## HfSiS/single-layer GaSe junction
ML-r2SCAN+rVV10 results
rigid work of separation: 0.27 J/m2

## Au(100)/single-layer PbI<sub>2</sub> junction
ML-r2SCAN+rVV10 results
rigid work of separation: 0.44 J/m2

## Hf(0001)/single-layer GaTe junction
ML-r2SCAN+rVV10 results
rigid work of separation: 1.83 J/m2

## Pd(100)/single-layer MoS<sub>2</sub> junction
ML-r2SCAN+rVV10 results
rigid work of separation: 1.66 J/m2

## Pt(100)/single-layer GeSe junction
ML-r2SCAN+rVV10 results
rigid work of separation: 3.01 J/m2

## Sb(0001)/single-layer GeSe junction
ML-r2SCAN+rVV10 results
rigid work of separation: 0.36 J/m2

## 1T-TaS<sub>2</sub>/single-layer GeS junction
ML-r2SCAN+rVV10 results
rigid work of separation: 0.33 J/m2

## monolayer Bi2Te3 on Sb(01-12)
ML-r2SCAN+rVV10 results
rigid work of separation: 0.34 J/m2

## Pt(110)/single-layer PtTe<sub>2</sub> junction
ML-r2SCAN+rVV10 results
rigid work of separation: 2.17 J/m2

## ZrC(100)/single-layer SnS<sub>2</sub> junction
ML-r2SCAN+rVV10 results
rigid work of separation: 0.92 J/m2

## Ir(111)/single-layer α-In<sub>2</sub>Se<sub>3</sub> (octahedral In down) junction
ML-r2SCAN+rVV10 results
rigid work of separation: 1.65 J/m2

## Pb(100)/single-layer SnS junction
ML-r2SCAN+rVV10 results
rigid work of separation: 0.44 J/m2

## Os(0001)/single-layer TiS<sub>3</sub> junction
ML-r2SCAN+rVV10 results
rigid work of separation: 2.99 J/m2

## HfSiS/single-layer ZrSe<sub>2</sub> junction
ML-r2SCAN+rVV10 results
rigid work of separation: 0.27 J/m2

## In(001)/single-layer BiOI junction
ML-r2SCAN+rVV10 results
rigid work of separation: 0.30 J/m2

## monolayer GeS on CoSi2(110)
ML-r2SCAN+rVV10 results
rigid work of separation: 1.81 J/m2

## Pt(100)/single-layer HfSe<sub>2</sub> junction
ML-r2SCAN+rVV10 results
rigid work of separation: 1.46 J/m2

## monolayer SnO on ZrTe2
ML-r2SCAN+rVV10 results
rigid work of separation: 0.21 J/m2

## RhTe<sub>2</sub>/single-layer WS<sub>2</sub> junction
ML-r2SCAN+rVV10 results
rigid work of separation: 0.30 J/m2

## CuZn(110)/single-layer SnO junction
ML-r2SCAN+rVV10 results
rigid work of separation: 0.91 J/m2

## HfN(100)/single-layer WSi<sub>2</sub>N<sub>4</sub> junction
ML-r2SCAN+rVV10 results
rigid work of separation: 0.70 J/m2

## monolayer TiS3 on Ti3C2Cl2
ML-r2SCAN+rVV10 results
rigid work of separation: 0.28 J/m2

## PdBi<sub>2</sub>/single-layer α-In<sub>2</sub>Se<sub>3</sub> (tetrahedral In down) junction
ML-r2SCAN+rVV10 results
rigid work of separation: 0.32 J/m2

## VS<sub>2</sub>/single-layer BiOI junction
ML-r2SCAN+rVV10 results
rigid work of separation: 0.26 J/m2

## AuAl<sub>2</sub>(111)/single-layer PdS<sub>2</sub> junction
ML-r2SCAN+rVV10 results
rigid work of separation: 1.42 J/m2

## VSe<sub>2</sub>/single-layer MoSe<sub>2</sub> junction
ML-r2SCAN+rVV10 results
rigid work of separation: 0.32 J/m2

## PdTe<sub>2</sub>/single-layer SnSe junction
ML-r2SCAN+rVV10 results
rigid work of separation: 0.43 J/m2

## Ta<sub>2</sub>Se/single-layer SnS junction
ML-r2SCAN+rVV10 results
rigid work of separation: 0.34 J/m2

## Co(0001)/single-layer ZrS<sub>2</sub> junction
ML-r2SCAN+rVV10 results
rigid work of separation: 1.44 J/m2

## Td-MoTe<sub>2</sub>/single-layer MoSe<sub>2</sub> junction
ML-r2SCAN+rVV10 results
rigid work of separation: 0.27 J/m2

## In(001)/single-layer Bi<sub>2</sub>Te<sub>3</sub> junction
ML-r2SCAN+rVV10 results
rigid work of separation: 0.42 J/m2

## NbSe<sub>2</sub>/single-layer PtSe<sub>2</sub> junction
ML-r2SCAN+rVV10 results
rigid work of separation: 0.31 J/m2